Surrogate-model predictions for real and hypothetical materials (not first-principles results)

At the ML-r2SCAN+U+rVV10 level, MgCl2 (P4/m, #83) shows a CBM effective mass of 0.40 m0. At the ML-r2SCAN level, NaAsP2O7 (P1, #1) shows a CBM effective mass of 2.33 m0. According to ML-r2SCAN, CuGaSiSe4 (C2/c) has a CBM effective mass of 0.28 m0. According to ML-r2SCAN+rVV10, Al3Bi5Cl12 (R-3c, #167) has a CBM effective mass of 6.7 m0. According to ML-r2SCAN, MgSr3Sb2O9 (P-3m1, #164) has a CBM effective mass of 0.31 m0. According to ML-r2SCAN+rVV10, CaK6Br8 (Fm-3m, #225) has a CBM effective mass of 0.41 m0. According to ML-r2SCAN, ZnKBP2O8 (C2/c, #15) has a CBM effective mass of 0.59 m0. According to ML-r2SCAN+rVV10, YRbFr2Cl6 (Fm-3m, #225) has a CBM effective mass of 0.71 m0. According to ML-r2SCAN+rVV10, LiTlCl4O12 (P-1, #2) has a CBM effective mass of 2.66 m0. According to ML-r2SCAN+U, Fe2KRbSi2O8 (P2_1, #4) has a CBM effective mass of 43 m0. According to ML-r2SCAN+rVV10, C9H19InN4O5 (Cc, #9) has a CBM effective mass of 5.4 m0. At the ML-r2SCAN+rVV10 level, GaIn2Cl3 (Immm, #71) shows a CBM effective mass of 0.38 m0. At the ML-r2SCAN level, K2O2 (P-62m, #189) shows a CBM effective mass of 0.70 m0. According to ML-r2SCAN, Na2SiS3 (P2_1/c, #14) has a CBM effective mass of 0.85 m0. At the ML-r2SCAN+U level, Mo4Cs2O13 (P6_3, #173) shows a CBM effective mass of 7.1 m0. According to ML-r2SCAN, CrSr3N4 (Pnma, #62) has a CBM effective mass of 1.56 m0. According to ML-r2SCAN, CdAgLiCl4 (Imma, #74) has a CBM effective mass of 0.40 m0. At the ML-r2SCAN+rVV10 level, W2Mo14Tc2S37 (C2/c, #15) shows a CBM effective mass of 2.13 m0. At the ML-HSE06 with spin-orbit coupling where it matters, over all directions level, SnZnN2 (Pna2_1, #33) (carriers: electrons) shows a CBM effective mass of 0.115 m0. At the ML-r2SCAN+rVV10 level, NaTl2AsBr6 (P1, #1) shows a CBM effective mass of 1.06 m0. According to ML-r2SCAN+rVV10, C14H16CdN2O6Se (C2/c, #15) has a CBM effective mass of 6.1 m0. According to ML-r2SCAN, InTl4CaF11 (P-4, #81) has a CBM effective mass of 1.30 m0. At the ML-HSE06 with spin-orbit coupling where it matters, over all directions level, Zn2Ca5GeP2S2 (P-42_1m, #113) shows a CBM effective mass of 0.33 m0. At the ML-r2SCAN level, BaPdV2O8 (C2/m, #12) shows a CBM effective mass of 2.30 m0.